Estimates, from a fitted model

For each compound: ML-estimated formation enthalpy [eV/atom]; ML-estimated average volume per atom [Å³/atom]; ML-estimated bulk modulus [GPa]; ML-estimated θ_D [K]
Dy2Mo3O12, -2.61, 15.21, 61, 319
platinum difluoride (PtF2), -1.22, 13.64, 106, 224
LuCl3O9, -0.69, 14.73, 27.2, 250
Hf3O5 (No. 12), -3.62, 12.58, 177, 400
Sn2Cu7, -0.04, 13.90, 116, 295
Re3C, -0.10, 12.18, 394, 439
RbH2BrO, -1.41, 19.76, 14.6, 178
Ti3Bi, -0.29, 18.84, 97, 208